Estimates for ideal, clean interfaces

Q: What does estimated r²SCAN+rVV10 give for the hexagonal WN(0001)/orthorhombic In₄Se₃(010) interface (remark: this method failed a lab check: work of separation)?
A: The work of separation is 1.99 J/m².